Surrogate-model predictions

We ran ML-predicted r2SCAN+rVV10 on P-1 Ca2V2O7(100) on I4/mmm OsAl2(001) and found that its interfacial work of separation is 2.39 J m⁻².